the amorphous Ga<sub>0.9</sub>N<sub>0.1</sub>O<sub>1.5</sub>–GaN interface was studied in ML-r2SCAN with hybrid band edges (remark: a learned potential made the glass; this method failed a lab check), where its CBM of Ga<sub>0.9</sub>N<sub>0.1</sub>O<sub>1.5</sub> relative to GaN equals 0.5 eV.
Within ML-r2SCAN+rVV10, a graphite contact to 1L SnO is found to have a work of separation without relaxation of 0.2 J/m^2.
a (10-10)-oriented Au<sub>6</sub>Tl<sub>4</sub>Se<sub>5</sub> surface in P31m was studied in ML-r²SCAN, where its VBM depth below vacuum equals 5.0 eV.
Within ML-r2SCAN+U, a (0 0 1)-oriented Y<sub>2</sub>SbFeO<sub>6</sub> surface in Cm (from the bulk band edges) is found to have a VBM depth below vacuum of 5.1 eV.
H<sub>35</sub>N<sub>13</sub>O<sub>7</sub>Zr<sub>45</sub> glass (density 2.348 g/cm³) was studied in ML-r2SCAN+rVV10 (remark: a learned potential made the glass), where its elastic modulus equals 146 GPa.
CuAuCa<sub>3</sub> in C2/m was studied in ML-r²SCAN, where its predicted E<sub>gap</sub> equals 0.0 eV.
P63/mmc Pt2B(0001) on Fm-3m PaN(100) was studied in ML-r2SCAN+rVV10 (remark: this method failed a lab check), where its work of separation equals 3.5 J/m^2.
non-crystalline Co<sub>58</sub>Li<sub>30</sub>W<sub>12</sub> was studied in ML-r²SCAN (remark: a learned potential made the glass; the modulus is about 15% above a fully relaxed glass's), where its elastic modulus equals 93 GPa.